Estimated by a model fitted to DFT

Formula, Theory, Remark, Work of separation W_sep [J m-2]
I4/mmm Pt2Si(101) grown on Cmce LaOS(111), ML-estimated r²SCAN+rVV10, this method failed a lab check: work of separation, 1
I4/mcm Zr2Si(211) on Im-3m Nb(110), ML-estimated r²SCAN+rVV10, -, 4.1
I-43d Y2C3(100) grown on Fm-3m ErAs(100), ML-estimated r²SCAN+rVV10, -, 1.5
Pm-3m LuMg(110) grown on I41/amd TiO2(101), ML-estimated r²SCAN+rVV10, this method failed a lab check: work of separation, 2.5
R-3m KDyS2(10-14) on F-43m ZnSe(110), ML-estimated r²SCAN+rVV10, -, 0.6
Pm-3n Nb3Au(110) grown on R-3c NdAlO3(10-14), ML-estimated r²SCAN+rVV10, this method failed a lab check: work of separation, 2.5
Fm-3m Au(110) grown on Pm-3m NbO(100), ML-estimated r²SCAN+rVV10, -, 3.3
P-6m2 TaN(10-11) grown on P63/mmc Ti2GaC(0001), ML-estimated r²SCAN+rVV10, -, 4.4
Ca(001) on Hf-terminated orthorhombic perovskite-structured SrHfO3(101), ML-estimated r²SCAN+rVV10, this method failed a lab check: a work of adhesion's change between two substrates, 1.2
C2/m CuAl(001) grown on Pm-3m Ti3AlN(110), ML-estimated r²SCAN+rVV10, -, 3.9
Pbcn Mo2C(111) grown on Pnma Ni3B(001), ML-estimated r²SCAN+rVV10, -, 4.7
P-4m2 AlInAs2(112) [zincblende (110)] grown on Pnma Sb2Se3(100), ML-estimated r²SCAN+rVV10, -, 0.4
Fm-3m Au(111) grown on F-43m CuI(100), ML-estimated r²SCAN+rVV10, this method failed a lab check: work of separation, 0.8
I4/mcm Cr5B3(001) on P-3m1 Co2AlSi2(01-11), ML-estimated r²SCAN+rVV10, -, 5.1
Im-3m V(110) grown on R-3c Fe2O3(10-11), ML-estimated r²SCAN+rVV10, this method failed a lab check: work of separation, 4.1
C2/m Ni3Sn4(001) grown on Pbca ZnSb(010), ML-estimated r²SCAN+rVV10, this method failed a lab check: work of separation, 1.2
P-62m TaN(10-10) grown on Pm-3m HoTl(111), ML-estimated r²SCAN+rVV10, -, 3.4
F-43m ZnTe(110) grown on Ibam Ba2ZnBi2(010), ML-estimated r²SCAN+rVV10, -, 0.4
P4/nmm ZrS(001) grown on P-3m1 ZrTe2(0001), ML-estimated r²SCAN+rVV10, -, 0.6
R-3m LaSb5O12(10-14) grown on P2/c ScNbO4(110), ML-estimated r²SCAN+rVV10, -, 0.9
AgMg(110) on Sr-terminated orthorhombic perovskite-structured SrHfO3(010), ML-estimated r²SCAN+rVV10, this method failed a lab check: a work of adhesion's change between two substrates, 0.9
I4/mmm WSi2(001) grown on I4/mcm Co2B(101), ML-estimated r²SCAN+rVV10, -, 4.5
I4/m CsAgO(110) grown on P63mc GaN(11-20), ML-estimated r²SCAN+rVV10, -, 0.5
P-3m1 PtSe2(0001) on R-3m PtCoO2(01-12), ML-estimated r²SCAN+rVV10, -, 1